Output of a DFT surrogate (not calculations):

[ML-r2SCAN+rVV10] amorphous Zn–Sb–Se (12 at.% Zn, 27 at.% Sb and 61 at.% Se) (remark: a learned potential made the glass): formation energy per atom = -0.3 eV/atom